ML-r2SCAN with HSE06's shift gives glassy MgO/K2O-doped SiO2 (12.8 mol% MgO and 7 mol% K2O) (remark: a learned potential made the glass; this method failed a lab check) an estimated Tauc gap of 6.56 eV. ML-HSEsol gives AcLuO3 (space group Pnma) an estimated band gap of 6.20 eV. ML-r2SCAN+rVV10 gives amorphous Rh53Ag36Ge11 oxide (remark: a learned potential made the glass) a formation energy of -1.05 eV/atom. ML-r²SCAN gives Ca11Ge2S3N8 (space group P-1) a hole mass of 2.52 m_e. ML-r2SCAN with HSE06's shift predicts that amorphous Si16Te55Se29 (remark: a learned potential made the glass; this method failed a lab check) has an estimated Tauc gap of 0.85 eV. ML-r2SCAN+rVV10 gives an orthorhombic PtSi(100)/tetragonal HfSiS(001) junction (remark: this method failed a lab check) a work of separation of 0.96 J/m². ML-r²SCAN gives Gd3Sc5O12 (space group Pm) an energy of formation of -3.81 eV per atom. an ML model of a dielectric-dependent hybrid + spin-orbit coupling gives BaxPb1−xHfO3 (x = 0.5)/BaTiO3, strained to CaTiO3 (001) (remark: this method failed a lab check) a hole barrier from the first layer into the second of 0.46 eV. ML-r2SCAN+rVV10 gives glassy Ta2O5/P2O5-doped TiO2 (7.4 mol% Ta2O5 and 6.2 mol% P2O5) (remark: a learned potential made the glass) a Young's modulus of 103 GPa. ML-r2SCAN+rVV10 gives single-layer MoSSe (S side down) on a TiTe2 electrode a unrelaxed work of separation of 0.28 J/m². ML-HSE06 on a learned potential's paths predicts that Na migration by the vacancy mechanism in Na2Cu(NO3)4 (space group P21/c) (charge: 1, path: the easiest) has a migration barrier of 0.53 eV. ML-r2SCAN+rVV10 with HSE06 band edges predicts that monolayer WS2 on Fe(110) (remark: this method failed a lab check) has an electron barrier of 0.78 eV. ML-r²SCAN gives the MoGa5(112) surface (space group Immm) a work function of 4.31 eV. ML-r²SCAN gives Bi-doped Ti at 600 K a free energy of segregation to grain boundaries of -0.38 eV. ML-r2SCAN+U gives CaNiVF6 (space group P-31c) a mean electron mass of 21.7 electron masses. ML-r2SCAN+U predicts that La2NiGaO6 (space group C2/m) has a bulk modulus of 173 GPa.